Crystal  Symmetry  Method  Re εr at 633 nm wavelength
Ba4Pt2Au  R-3m, #166  ML-r2SCAN  -1.2
Zr3CdC2  P6_3/mmc, #194  ML-r2SCAN  1.1